ML estimates for real and hypothetical materials (not simulated directly):

Bi/CdS (0001) Schottky junction; ML-r²SCAN with HSE06 band edges (remark: this method failed a lab check); Φ$_{Bn}$: 0.3 eV
SrV$_2$O$_6$ (100) [Pnma] deposited on CdBr$_2$ (0001) [P6$_3$mc] [4H polytype]; ML-r²SCAN+rVV10 (remark: this method failed a lab check); work of separation: 0.1 J/m^2
BNb$_3$O$_{24}$P$_6$ in No. 1; ML-r²SCAN+U; bulk modulus K: 59 GPa
La12Mg9NbGeRuRh in I-4m2; ML-r2SCAN; heat of formation: -0.2 eV per atom